Within ML-HSE, pyrochlore Y2Pt2O7 is found to have an estimated band-gap energy of 3.18 eV.
Sm2S2O7 (C2/m, no. 12) was studied in ML-HSE (remark: 4f levels left out), where its estimated band-gap energy equals 5.42 eV.
Ru18H20CaB6O8 (P-1) was studied in ML-HSE, where its estimated band-gap energy equals 0.33 eV.
Within ML-HSE, Ni23Ge4AsPt32 (Cmmm, no. 65) is found to have an estimated band-gap energy of 0.00 eV.
In3Ga2Ag5O10 (Cmcm, no. 63) was studied in ML-HSE, where its estimated band-gap energy equals 1.70 eV.
Within ML-G0W0 with spin-orbit coupling, Bi4TeSe5 (Cm, no. 8) is found to have an estimated band-gap energy of 0.56 eV.
GdCuHg (P63/mmc, no. 194) was studied in ML-HSE, where its estimated band-gap energy equals 0.00 eV.
Cs20Rb10Zn5Bi3Sb2 (P-6m2, no. 187) was studied in ML-HSE, where its estimated band-gap energy equals 0.00 eV.
AgCd2GaSe4 (Pmn21) was studied in ML-HSE, where its estimated band-gap energy equals 1.56 eV.
Mg5SrO6 (C2/m, no. 12) was studied in ML-HSE, where its estimated band-gap energy equals 5.38 eV.
diboron trioxide (B2O3) (Cc, no. 9) was studied in ML-HSE, where its estimated band-gap energy equals 9.93 eV.
Within an ML model of an optimally tuned hybrid, CsK2BP2 (C2/c) is found to have an estimated band-gap energy of 3.28 eV.